compound & theory & remark & predicted gap with tail states [eV] \\
\hline
amorphous Si54Sr29Al17 oxide & ML-HSE06 & a learned potential made the glass & 5.43 \\